interface of In$_{0.1875}$Ga$_{0.8125}$As$_{0.1875}$P$_{0.8125}$ with GaAs$_{0.125}$P$_{0.875}$, coherently strained to (001)-oriented InAs / ML-HSE06 + spin-orbit coupling (remark: this method failed a lab check) / CBO (second layer − the first layer) -0.09 eV
interface of In$_{0.25}$Al$_{0.75}$P$_{0.875}$Sb$_{0.125}$ with Ge, coherently strained to (001)-oriented GaAs / ML-HSE06 + spin-orbit coupling (remark: this method failed a lab check) / CBO (second layer − the first layer) 0.07 eV
interface of In$_{0.4375}$Ga$_{0.5625}$As with In$_{0.25}$Ga$_{0.75}$Sb, coherently strained to (001)-oriented InAs / ML-HSE06 + spin-orbit coupling (remark: this method failed a lab check) / CBO (second layer − the first layer) 0.73 eV
interface of GaAs with AlP$_{0.5625}$Sb$_{0.4375}$, coherently strained to (001)-oriented GaAs$_{0.875}$P$_{0.125}$ / ML-HSE06 + spin-orbit coupling (remark: this method failed a lab check) / CBO (second layer − the first layer) -0.14 eV